Estimates, from a fitted model

Columns: ML-estimated Hill shear modulus [GPa]; ML-estimated Debye θ [K]
Mo5SnC2, 104, 412
FeCl<sub>2</sub>Te<sub>2</sub>, 14.0, 185
ZrTaFe, 60, 287
Na<sub>8</sub>PtO<sub>6</sub>, 32.0, 406
Cd<sub>1.41</sub>Au<sub>0.59</sub>, 21.4, 177
Cr0.4Pt1.6O3, 72, 350
F27In2Pb3V3, 15.2, 237
Ba3Br0.12Cl1.88O5Tb2, 33.5, 285
Ag<sub>0.95</sub>Fe<sub>0.99</sub>Ti<sub>1.05</sub>O<sub>4</sub>, 49.6, 426
Pt<sub>0.87</sub>Sc<sub>0.13</sub>Bi (#225), 29.0, 162
LiScS3O8, 18.2, 355
EuInCuSe<sub>3</sub>, 20.1, 193
LaMgMo, 23.8, 207
SrAl3P9O28, 36.8, 507
TiNbCr (#229), 49.6, 362
Na<sub>0.99</sub>Ca<sub>0.032</sub>Al<sub>0.968</sub>Mg<sub>0.01</sub>Si<sub>2</sub>O<sub>6</sub>, 85, 769
AlPH<sub>6</sub>CNO<sub>5</sub>, 18.9, 444
LaGdS3, 35.5, 281
ZrCd<sub>2</sub>H<sub>2</sub>O<sub>5</sub>, 39.6, 368
HfSi<sub>0.1934</sub>C<sub>0.7736</sub>, 147, 474
GeMnS3, 21.7, 262
Ge6Ga5, 38.3, 306
TbAs<sub>2</sub>C<sub>2</sub>, 31.1, 268
Ga<sub>2</sub>Ru<sub>2</sub>O<sub>7</sub>, 88, 554
Zn0.74Fe0.18Mg0.072Cu0.008Al2O4, 102, 747
BaKF₃, 19.4, 281
BaGa<sub>2</sub>Y<sub>2</sub>O<sub>7</sub>, 65, 456
Li<sub>5</sub>Si<sub>3</sub>C, 34.1, 551
dysprosium(III) selenide, 32.8, 235
Fe<sub>3</sub>Au, 48.0, 269
Ti3Al0.55Fe0.55C1.8 (P63/mmc), 115, 662
RbB<sub>5</sub>PbO<sub>9</sub>, 26.0, 359